formula	symmetry	case	method	result
tetragonal La4SiSb2	I-42d	-	ML-DFT (r2SCAN)	interband ε2 at 5 eV 9.0
tetragonal AgNi4Br3O6F2	P-42m	at T = 300 K	ML-r²SCAN+U	isochoric heat capacity Cv 2.51 MJ/(m³ K)